ML estimates:

When ThSb2Te6Mo8W4Se12 in Fdd2 is calculated with ML-HSE06, the predicted least direct gap is 0.95 eV.

When BiRhO3 in Pna2_1 is calculated with ML-HSE06, the predicted least direct gap is 2.14 eV.

We ran ML-HSE06 on Sr4NiO6 in Pmmn and found that its predicted least direct gap is 2.43 eV.

When MnO(AsO4) in C2/c is calculated with ML-HSE06, the predicted least direct gap is 2.07 eV.